compound; symmetry; method; estimated band gap E_g [eV]
RbZr4GePd3; P4/mcc, no. 124; ML-r2SCAN; 0.0
MoBr3Cl; P-1, no. 2; ML-r2SCAN+U+rVV10; 0.7